Compound & Functional & Remark & Result \\
\hline
amorphous Si0.8Sc0.2O1.63N0.18 on monolayer MoS2 & ML-r²SCAN with hybrid band edges & a learned potential made the glass; this method failed a lab check & CBO (Si$_{0.8}$Sc$_{0.2}$O$_{1.63}$N$_{0.18}$ minus MoS$_{2}$) 2.78 eV \\
film of Zr$_{0.6}$Ge$_{0.4}$O$_{2}$ on 1L-WSe$_{2}$ & ML-r²SCAN with hybrid band edges & a learned potential made the glass; this method failed a lab check & CBO (Zr$_{0.6}$Ge$_{0.4}$O$_{2}$ minus WSe$_{2}$) 0.81 eV \\
film of In$_{0.9}$Hf$_{0.1}$O$_{1.55}$ on GaSb & ML-r²SCAN with hybrid band edges & a learned potential made the glass; this method failed a lab check & CBO (In$_{0.9}$Hf$_{0.1}$O$_{1.55}$ minus GaSb) -0.70 eV \\
film of YTaO$_{4}$ on 1L-MoS$_{2}$ & ML-r²SCAN with hybrid band edges & a learned potential made the glass; this method failed a lab check & CBO (YTaO$_{4}$ minus MoS$_{2}$) 2.20 eV \\
film of Dy$_{0.6}$Sm$_{0.4}$O$_{1.5}$ on GaN & ML-r²SCAN with hybrid band edges & a learned potential made the glass; this method failed a lab check; 4f levels left out & CBO (Dy$_{0.6}$Sm$_{0.4}$O$_{1.5}$ minus GaN) 1.25 eV \\
film of TiO$_{1.71}$N$_{0.19}$ on GaN & ML-r²SCAN with hybrid band edges & a learned potential made the glass; this method failed a lab check & CBO (Ti$_{1}$O$_{1.71}$N$_{0.19}$ minus GaN) 0.39 eV \\
film of ScO$_{0.91}$N$_{0.39}$ on 1L-WS$_{2}$ & ML-r²SCAN with hybrid band edges & a learned potential made the glass; this method failed a lab check & CBO (Sc$_{1}$O$_{0.91}$N$_{0.39}$ minus WS$_{2}$) 2.02 eV \\
film of CaO on In$_{2}$AsP & ML-r²SCAN with hybrid band edges & a learned potential made the glass; this method failed a lab check & CBO (CaO minus In$_{2}$AsP) 2.35 eV \\
film of Mn$_{0.7}$Nb$_{0.3}$O$_{2.15}$ on 4H-SiC & ML-r²SCAN with hybrid band edges & a learned potential made the glass; this method failed a lab check & CBO (Mn$_{0.7}$Nb$_{0.3}$O$_{2.15}$ minus 4H-SiC) -0.18 eV \\
film of Ca$_{0.7}$Rh$_{0.3}$O$_{1.15}$ on 4H-SiC & ML-r²SCAN with hybrid band edges & a learned potential made the glass; this method failed a lab check & CBO (Ca$_{0.7}$Rh$_{0.3}$O$_{1.15}$ minus 4H-SiC) -0.54 eV \\
amorphous Ba0.7Si0.3O0.95N0.24 on Si & ML-r²SCAN with hybrid band edges & a learned potential made the glass; this method failed a lab check & CBO (Ba$_{0.7}$Si$_{0.3}$O$_{0.95}$N$_{0.24}$ minus Si) 1.10 eV \\
film of Pr$_{0.6}$Al$_{0.4}$Si$_{1.5}$ on 1L-WS$_{2}$ & ML-r²SCAN with hybrid band edges & a learned potential made the glass; this method failed a lab check; 4f levels left out & CBO (Pr$_{0.6}$Al$_{0.4}$Si$_{1.5}$ minus WS$_{2}$) 1.41 eV \\